A fitted model's guesses for known or invented materials (not calculations).

Crystal; Symmetry; Method; Intrinsic resistivity at 300 K [μΩ-cm]
GaSc5Te4; I4/m; ML-r2SCAN meta-GGA; 36
Sm3Pa3Sb8Pd8Rh3; R3; ML-PBEsol with spin–orbit coupling; 134